Compound  Space group  Case  Functional  Remark  Result
amorphous Hf35Al28Ti22Ir15 oxide  -  -  ML-DFT (r2SCAN)  a learned potential made the glass  zero-frequency dielectric constant 17.1
monoclinic CaMg6Ru2O11  #8  300 K  ML-DFT (r2SCAN)  -  isotopically pure lattice thermal conductivity 7.7 W m⁻¹ K⁻¹